CuZn gate electrode on a-Al2O3; ML-r²SCAN (remark: a learned potential made the glass; this method failed a lab check); effective metal work function: 3.93 eV
Re3Pt gate electrode on a-Al2O3; ML-r²SCAN (remark: a learned potential made the glass; this method failed a lab check); effective metal work function: 4.61 eV